Estimates for ideal, clean interfaces

formula & method & remark & work of separation per unit area [J/m²] \\
\hline
film of hexagonal TaB2(10-11) on hexagonal Ti2AlC(0001) & ML-r2SCAN+rVV10 & - & 4.6 \\
film of cubic TmMg(100) on antifluorite Ir2P(100) & ML-r2SCAN+rVV10 & - & 5.2 \\
film of rhombohedral Bi(0001) on hexagonal SrIn2P2(0001) & ML-r2SCAN+rVV10 & this method failed a lab check: work of separation & 1.2 \\
film of bcc Cr(100) on triclinic Nb2Se9(010) & ML-r2SCAN+rVV10 & this method failed a lab check: work of separation & 2.7 \\
P213 PdGa(111) on Fm-3m Rh2P(111) & ML-r2SCAN+rVV10 & - & 3.1 \\
film of hexagonal YCu5(10-10) on cubic NiAl(110) & ML-r2SCAN+rVV10 & - & 2.8 \\
film of cubic TiRu(100) on sodalite-type Ca4Al6O13(100) & ML-r2SCAN+rVV10 & this method failed a lab check: work of separation & 2.4 \\
R-3m B13C2(0001) on P63/mmc Zr(0001) & ML-r2SCAN+rVV10 & - & 5.1 \\
film of D0a Cu3Al(021) on L-Mg2NF(100) & ML-r2SCAN+rVV10 & this method failed a lab check: work of separation & 1.5 \\
film of wurtz-stannite Cu2MgSiSe4(110) on hexagonal AlN(10-10) & ML-r2SCAN+rVV10 & - & 1 \\
film of hexagonal C(0001) on bct In(001) & ML-r2SCAN+rVV10 & - & 0.3 \\
film of hexagonal Hf(0001) on rhombohedral MgTiO3(0001) & ML-r2SCAN+rVV10 & this method failed a lab check: work of separation & 2.3 \\